* Mn2Au(001) covered by TaAs(001): ML-r2SCAN+rVV10 (remark: this method failed a lab check) work of separation 3.90 J/m²
* Fm-3m Rb2PtCl6(110) on Pmc21 AlInN2(100) [wurtzite (11-20)]: ML-r2SCAN+rVV10 (remark: this method failed a lab check) work of separation 0.44 J/m²
* Ag2GeS3(100) covered by CuAl(001): ML-r2SCAN+rVV10 (remark: this method failed a lab check) work of separation 1.32 J/m²
* MgAl2C2(0001) covered by Ni3S2(10-11): ML-r2SCAN+rVV10 (remark: this method failed a lab check) work of separation 1.21 J/m²